According to ML-r2SCAN+rVV10, 1L antimonene supported on Zn (0001) has a work of adhesion W_adh for rigid separation of 0.47 J m⁻².

At the ML-r2SCAN+rVV10 level, monolayer PbI2 on Ag(111) shows a work of adhesion W_adh for rigid separation of 0.40 J m⁻².

According to ML-r2SCAN+rVV10, 1L BiOBr supported on Rh (110) has a work of adhesion W_adh for rigid separation of 0.84 J m⁻².

At the ML-r2SCAN+rVV10 level, 1L InSe supported on Pd (110) shows a work of adhesion W_adh for rigid separation of 1.36 J m⁻².

At the ML-r2SCAN+rVV10 level, 1L WS₂ supported on Ni (111) shows a work of adhesion W_adh for rigid separation of 1.23 J m⁻².

At the ML-r2SCAN+rVV10 level, 1L antimonene supported on Ru (10-10) shows a work of adhesion W_adh for rigid separation of 3.65 J m⁻².

According to ML-r2SCAN+rVV10, 1L SnS supported on Ni (100) has a work of adhesion W_adh for rigid separation of 2.76 J m⁻².

According to ML-r2SCAN+rVV10, 1L BiOCl supported on Cd (0001) has a work of adhesion W_adh for rigid separation of 0.31 J m⁻².

According to ML-r2SCAN+rVV10, 1L PtTe₂ supported on Pt (110) has a work of adhesion W_adh for rigid separation of 2.17 J m⁻².

According to ML-r2SCAN+rVV10, 1L MoS₂ supported on Ta (110) has a work of adhesion W_adh for rigid separation of 2.43 J m⁻².

At the ML-r2SCAN+rVV10 level, 1L HfS₂ supported on Ta (110) shows a work of adhesion W_adh for rigid separation of 2.54 J m⁻².

According to ML-r2SCAN+rVV10, 1L BiOBr supported on Pb (110) has a work of adhesion W_adh for rigid separation of 0.29 J m⁻².